Values estimated by a neural network (not simulated directly):

Task: estimate the ML-r2SCAN+rVV10 result for La5Te5S2 (C2/m).
Answer: shear modulus μ 25.6 GPa

Task: estimate the ML-DFT-r2SCAN result for Ba$_3$Zr$_3$As$_4$P$_2$O$_{24}$ (No. 12).
Answer: electron band mass 4.5 mₑ

Task: estimate the ML-DFT-r2SCAN result for K$_3$Nb(O$_2$)$_4$ (No. 121).
Answer: mean κ$_{lat}$ at 300 K with no phonon–isotope scattering (r2SCAN phonon BTE) 0.95 W/m·K

Task: estimate the ML-r2SCAN+D3 result for amorphous Sb20Ga11Se69 (remark: a learned potential made the glass).
Answer: predicted gap without tail states 1.15 eV

Task: estimate the ML-r2SCAN+rVV10 result for the (210) surface of SnSe (P213).
Answer: E$_{surf}$ 0.37 J m⁻²

Q: What does ML-DFT-r2SCAN give for OsAu$_2$ (No. 139)?
A: The intraband plasma frequency is 5.17 eV.

Q: What does ML-HSE06 with spin–orbit coupling give for the junction between ZnSe and Zn$_{0.375}$Cd$_{0.625}$S on a (001) InP substrate (remark: this method failed a lab check)?
A: The conduction-band edge of Zn$_{0.375}$Cd$_{0.625}$S above that of ZnSe is -0.36 eV.

Q: What does an ML model of the study of adsorption in HSE06 (starting from r2SCAN's structures) give for MgHfGa$_2$(111) surface (No. 123)?
A: The ΔE$_{ads}$(OH) at the HSE06 level is -1.49 eV.

Task: estimate the ML-r2SCAN+U result for CuCdO$_2$ (No. 141).
Answer: electron band mass 1.17 mₑ

Task: estimate the ML-DFT-r2SCAN result for GaSi$_3$C$_3$N (No. 160).
Answer: electron band mass 0.36 mₑ

Task: estimate the ML-r2SCAN+rVV10 result for a-Ga$_{0.41}$P$_{0.31}$Al$_{0.28}$O$_x$ (remark: a learned potential made the glass).
Answer: ρ 3.47 g cm⁻³

Task: estimate the ML-r2SCAN+rVV10 result for MoReS$_3$Cl (No. 2).
Answer: electron band mass 0.90 mₑ